monoclinic tantalum pentoxide (110) on a rhombohedral CaPdF$_{6}$(01$\bar{1}$2) substrate / ML-r2SCAN+rVV10 / interface dipole (ID) -0.3 eV
cubic gold(111) on an orthorhombic SrCaSn(101) substrate / ML-r2SCAN+rVV10 / interface dipole (ID) 2.4 eV
hexagonal molybdenum ditelluride (0001) on a tetragonal gold(I) iodide (001) substrate / ML-r2SCAN+rVV10 / interface dipole (ID) 0.0 eV
tetragonal PaAs$_{2}$(001) on a hexagonal gallium nitride (11$\bar{2}$0) substrate / ML-r2SCAN+rVV10 / interface dipole (ID) 0.0 eV
cubic lithium telluride (111) on a hexagonal cadmium selenide (11$\bar{2}$0) substrate / ML-r2SCAN+rVV10 / interface dipole (ID) -1.3 eV
P63/mmc Co(0001) on R-3m Ba3V2O8(0001) / ML-r2SCAN+rVV10 / interface dipole (ID) 3.3 eV
tetragonal germanium dioxide (110) on a trigonal SrGeTeO$_{6}$(11$\bar{2}$0) substrate / ML-r2SCAN+rVV10 / interface dipole (ID) 1.0 eV
cubic Co$_{2}$FeAl(111) on a tetragonal bismuth oxyfluoride (001) substrate / ML-r2SCAN+rVV10 / interface dipole (ID) 0.2 eV
Pm-3m KZnF3(100) on Cmc21 Si2N2O(110) / ML-r2SCAN+rVV10 / interface dipole (ID) -1.1 eV
cubic LaMg$_{2}$(111) on a hexagonal boron nitride (0001) substrate / ML-r2SCAN+rVV10 / interface dipole (ID) 0.8 eV
rhombohedral MgPSe$_{3}$(0001) on a hexagonal SrAs(10$\bar{1}$0) substrate / ML-r2SCAN+rVV10 / interface dipole (ID) 1.4 eV
cubic magnesium aluminate (100) on a cubic potassium magnesium fluoride (100) substrate / ML-r2SCAN+rVV10 / interface dipole (ID) 1.8 eV
trigonal CuScS$_{2}$(11$\bar{2}$0) on an orthorhombic BaSiN$_{2}$(010) substrate / ML-r2SCAN+rVV10 / interface dipole (ID) 2.3 eV
tetragonal CuMnAs(110) on an orthorhombic bismuth niobate (110) substrate / ML-r2SCAN+rVV10 / interface dipole (ID) -0.1 eV
tetragonal cesium azide (110) on a trigonal Ge$_{2}$As$_{2}$Te$_{5}$(0001) substrate / ML-r2SCAN+rVV10 / interface dipole (ID) -0.7 eV
cubic neodymium monotelluride (100) on a monoclinic zirconium molybdate (11$\bar{1}$) substrate / ML-r2SCAN+rVV10 / interface dipole (ID) -2.2 eV